1. glassy (Al0.73B0.18Lu0.09)2O3: ML-r²SCAN+rVV10 (remark: a learned potential made the glass) mass density ρ_m 3.7 g cm⁻³
2. melt-quenched amorphous iron-tantalum-zirconium-boron (64 at.% Fe, 17 at.% Ta, 12 at.% Zr and 7 at.% B): ML-r²SCAN (remark: a learned potential made the glass) mass density ρ_m 9.5 g cm⁻³
3. melt-quenched amorphous zirconium-titanium-hafnium (77 at.% Zr, 15 at.% Ti and 8 at.% Hf): ML-r²SCAN (remark: a learned potential made the glass) mass density ρ_m 6.8 g cm⁻³
4. melt-quenched amorphous iron-copper-boron (83 at.% Fe, 6 at.% Cu and 11 at.% B): ML-r²SCAN (remark: a learned potential made the glass) mass density ρ_m 7.5 g cm⁻³